ML-r²SCAN, quasi-harmonic to first order predicts that Ba4Ho4Nb2O15 (Pccm) has a mean linear thermal expansion coefficient at 300 K from r2SCAN of 8.8 ×10⁻⁶ K⁻¹.